Output of a DFT surrogate for real and hypothetical materials.

SrAu3Ga4 (space group P4/mmm), (001) surface
functional: ML-r2SCAN
work function: 2.40 eV

Sc2Co3Be (space group R-3m)
functional: ML-r2SCAN
bulk modulus: 128 GPa

Sr6PbN2Se (space group Fm-3m), (1 1 1) slab
functional: ML-r2SCAN
surface energy: 0.83 J/m²

SnTe2 (space group Pbca)
functional: ML-HSE06
predicted band gap: 0.09 eV

β-Al1.5In0.25Ga0.25O3–β-Al0.75Ga1.25O3 heterointerface, (−201) orientation, at the in-plane lattice constant of β-Al0.5Ga1.5O3
functional: an ML model of a dielectric-dependent hybrid + spin-orbit coupling
remark: this method failed a lab check
electron barrier from the first layer into the second: -0.41 eV

MnFeHfN3 (space group Cm), interstitial nitrogen (N_i)
functional: ML-HSE06
remark: further charges may be stable
transition level above valence band (+1/0): 0.71 eV

SrTc3Ag6Br20 (space group Pmm2)
functional: ML-r2SCAN
hole mass: 2.20 m_e

Ba25Bi3As3P12 (space group P63mc)
functional: ML-r2SCAN
remark: without LO-TO splitting
top optical phonon: 252 cm⁻¹